Estimates, from a fitted model

For each compound: ML-estimated band gap [eV]; ML-estimated highest phonon frequency [THz]; ML-estimated bulk modulus [GPa]
AgLaGeSe4 | 1.93, 8.23, 39.5
Bi2Pd2Se7 | 0.63, 7.32, 36.1
WSr₂BaO₆ (I4/m, tetragonal) | 3.70, 24.7, 109
Ba0.03Sr2.97Al2N4 (Pnna) | 2.91, 22.0, 100
RbSr2BBr2O3 | 6.07, 38.2, 30.9
FeAlMgO₄ | 2.51, 22.4, 178
KI₀.₉₂Cl₀.₀₈ | 6.01, 3.61, 12.7
PdSe₁.₉₈S₀.₀₂ | 0.57, 8.64, 41.5
Nb₃N₂O₉ | 2.71, 37.5, 76
TaYCuBaO₆ | 2.13, 23.7, 131
Sc2O2.76S0.24 | 4.62, 19.7, 171
CdPrKSe₃ | 2.44, 6.13, 28.0
tellurium monoxide (TeO) | 2.18, 15.9, 33.5
Cu₃Sb₀.₈Sn₀.₂S₄ | 0.91, 10.3, 70
Y₃GaS₁.₂Se₄.₈ (Cmc2₁, orthorhombic) | 2.19, 9.34, 63
CsHgP₀.₉₉As₀.₀₁Se₃ | 2.11, 13.4, 15.6
ZrCs₂Br₂Cl₄ (Fm3̄m, cubic) | 4.07, 9.44, 12.8
Bi₂FeSe₄ | 0.27, 6.24, 34.8
GdLiSe₂ | 2.68, 7.20, 42.5
Cd0.6Mn0.4Se | 2.22, 6.43, 50
Ba₄FeNb₀.₇₅Sb₀.₂₅O₈ | 2.14, 21.5, 102
Sr₀.₂₁SePb₀.₇₉ | 0.70, 3.00, 51
CuIn0.52Al0.48Te2 (I-42d) | 1.42, 9.28, 47.6
Co₂La₂S₂O₃ | 1.49, 16.6, 90